Machine-learning estimates, not calculations

Within ML-estimated HSE06, niobium substituting for hafnium adjacent to titanium substituting for hafnium (Nb(Hf)–Ti(Hf)) in monoclinic HfO2 (No. 14) is found to have a binding energy (positive if they attract) (Nb_Hf(+1) + Ti_Hf(-1) → Nb_Hf–Ti_Hf(0)) of 0.34 eV.
Within surrogate HSE06, the cobalt interstitial adjacent to the hydrogen interstitial (Co(i)–H(i)) in diamond cubic Si (No. 227) is found to have a binding energy (positive if they attract) (between neutral defects) of 1.71 eV.
Be on Hf's site next to Ga on Hf's site in HfSiO4 (I41/amd) was studied in estimated HSE06, where its binding energy (positive if they attract) (Be_Hf(-2) + Ga_Hf(-1) → Be_Hf–Ga_Hf(-3)) equals -0.39 eV.
A substitutional gallium atom adjacent to a substitutional lanthanum atom (Ga(Ge)–La(Ge)) in diamond-cubic Ge was studied in ML-HSE06, where its binding energy (positive if they attract) (Fermi level at the conduction band's bottom) equals -0.29 eV.
F on N's site next to interstitial O in wurtzite GaN (P63mc) was studied in surrogate HSE06, where its binding energy (positive if they attract) (F_N(+2) + O_i(-2) → F_N–O_i(0)) equals 4.31 eV.
Carbon substituting for aluminum adjacent to the copper interstitial (C(Al)–Cu(i)) in α-Al2O3 (No. 167) was studied in ML-estimated HSE06, where its binding energy (positive if they attract) (C_Al(+1) + Cu_i(+1) → C_Al–Cu_i(+2)) equals 1.23 eV.
Within estimated HSE06, carbon substituting for oxygen adjacent to indium substituting for zirconium (C(O)–In(Zr)) in m-ZrO2 is found to have a binding energy (positive if they attract) (C_O(-2) + In_Zr(-1) → C_O–In_Zr(-3)) of -0.18 eV.
Within estimated HSE06, cadmium substituting for lanthanum adjacent to lanthanum on the aluminum site (Cd(La)–La(Al)) in rhombohedral AlLaO3 is found to have a binding energy (positive if they attract) (between neutral defects) of 0.88 eV.
Within surrogate HSE06, calcium substituting for silicon adjacent to phosphorus substituting for oxygen (Ca(Si)–P(O)) in alpha-quartz SiO2 (No. 154) is found to have a binding energy (positive if they attract) (Fermi level at mid-gap) of 2.8 eV.
Within ML-HSE06, N on C's site next to interstitial Cu in C (Fd-3m) is found to have a binding energy (positive if they attract) (N_C(0) + Cu_i(+1) → N_C–Cu_i(+1)) of 1.45 eV.
Lutetium substituting for beryllium adjacent to the nickel interstitial (Lu(Be)–Ni(i)) in wurtzite BeO was studied in estimated HSE06, where its binding energy (positive if they attract) (Lu_Be(-1) + Ni_i(-2) → Lu_Be–Ni_i(-3)) equals 1.38 eV.
Within ML-HSE06, Ge on Al's site next to Mn on Al's site in wurtzite AlN (P63mc) is found to have a binding energy (positive if they attract) (Fermi level at the conduction band's bottom) of -0.16 eV.
Interstitial C next to interstitial Li in 4H-SiC (P63mc) was studied in surrogate HSE06, where its binding energy (positive if they attract) (C_i(-1) + Li_i(+1) → C_i–Li_i(0)) equals 1.93 eV.
Within estimated HSE06, antimony substituting for molybdenum adjacent to zinc substituting for molybdenum (Sb(Mo)–Zn(Mo)) in 2H-MoS2 is found to have a binding energy (positive if they attract) (Sb_Mo(-1) + Zn_Mo(0) + h⁺ → Sb_Mo–Zn_Mo(0)) of 0.39 eV.
Sulfur substituting for oxygen adjacent to zirconium substituting for indium (S(O)–Zr(In)) in cubic In2O3 was studied in ML-predicted HSE06, where its binding energy (positive if they attract) (S_O(+6) + Zr_In(+1) → S_O–Zr_In(+7)) equals -1.63 eV.
Within ML-HSE06, nitrogen substituting for oxygen adjacent to tin substituting for gallium (N(O)–Sn(Ga)) in beta-Ga2O3 is found to have a binding energy (positive if they attract) (N_O(0) + Sn_Ga(+1) → N_O–Sn_Ga(+1)) of -0.01 eV.
Within surrogate HSE06, nitrogen substituting for phosphorus adjacent to the lithium interstitial (N(P)–Li(i)) in zinc-blende GaP is found to have a binding energy (positive if they attract) (N_P(0) + Li_i(+1) → N_P–Li_i(+1)) of -0.03 eV.
Strontium substituting for magnesium adjacent to the fluorine interstitial (Sr(Mg)–F(i)) in cubic MgO (No. 225) was studied in ML-HSE06, where its binding energy (positive if they attract) (Fermi level at the valence band's top) equals 0.59 eV.
Tantalum substituting for tin adjacent to yttrium substituting for tin (Ta(Sn)–Y(Sn)) in α-SnO (No. 129) was studied in ML-estimated HSE06, where its binding energy (positive if they attract) (Fermi level at the valence band's top) equals -0.16 eV.
Within ML-HSE06, beryllium substituting for silicon adjacent to chlorine substituting for nitrogen (Be(Si)–Cl(N)) in orthorhombic Si2N2O (No. 36) is found to have a binding energy (positive if they attract) (Be_Si(-2) + Cl_N(+2) → Be_Si–Cl_N(0)) of 4 eV.
Sodium substituting for zinc adjacent to an oxygen self-interstitial (Na(Zn)–O(i)) in monoclinic ZnGaInO4 (No. 10) (ordered alloy) was studied in surrogate HSE06, where its binding energy (positive if they attract) (Na_Zn(-1) + O_i(0) → Na_Zn–O_i(-1)) equals 0.32 eV.
Lanthanum substituting for scandium adjacent to magnesium substituting for scandium (La(Sc)–Mg(Sc)) in cubic Sc2O3 (No. 206) was studied in surrogate HSE06, where its binding energy (positive if they attract) (La_Sc(0) + Mg_Sc(-1) → La_Sc–Mg_Sc(-1)) equals 0.2 eV.
Within ML-predicted HSE06, carbon substituting for copper adjacent to the nickel interstitial (C(Cu)–Ni(i)) in cuprite Cu2O is found to have a binding energy (positive if they attract) (C_Cu(0) + Ni_i(0) → C_Cu–Ni_i(0)) of 1.33 eV.
Tantalum substituting for hafnium adjacent to the copper interstitial (Ta(Hf)–Cu(i)) in monoclinic ZrHfO4 (No. 7) (ordered alloy) was studied in ML-predicted HSE06, where its binding energy (positive if they attract) (Ta_Hf(0) + Cu_i(0) → Ta_Hf–Cu_i(0)) equals 0.67 eV.
F on As's site next to interstitial Li in cubic BAs (F-43m) was studied in ML-estimated HSE06, where its binding energy (positive if they attract) (between neutral defects) equals 1.91 eV.
Indium substituting for gallium adjacent to silicon substituting for gallium (In(Ga)–Si(Ga)) in zinc-blende GaAs (No. 216) was studied in estimated HSE06, where its binding energy (positive if they attract) (Fermi level at the conduction band's bottom) equals 0.02 eV.
Boron substituting for silicon adjacent to phosphorus substituting for silicon (B(Si)–P(Si)) in tetragonal ZrSiO4 (No. 141) was studied in ML-predicted HSE06, where its binding energy (positive if they attract) (between neutral defects) equals 5.19 eV.
Arsenic substituting for boron adjacent to fluorine substituting for nitrogen (As(B)–F(N)) in hexagonal BN was studied in surrogate HSE06, where its binding energy (positive if they attract) (As_B(0) + F_N(0) → As_B–F_N(0)) equals 3.44 eV.
Silicon substituting for zinc adjacent to the lithium interstitial (Si(Zn)–Li(i)) in zincite (ZnO) was studied in ML-predicted HSE06, where its binding energy (positive if they attract) (between neutral defects) equals -1.03 eV.
Within estimated HSE06, indium substituting for tungsten adjacent to the nitrogen interstitial (In(W)–N(i)) in tungstenite (WS2) (No. 194) is found to have a binding energy (positive if they attract) (In_W(-1) + N_i(0) → In_W–N_i(-1)) of 0.95 eV.
Within ML-estimated HSE06, calcium substituting for germanium adjacent to fluorine substituting for oxygen (Ca(Ge)–F(O)) in alpha-quartz GeO2 (No. 152) is found to have a binding energy (positive if they attract) (Ca_Ge(0) + F_O(+1) → Ca_Ge–F_O(+1)) of 1.78 eV.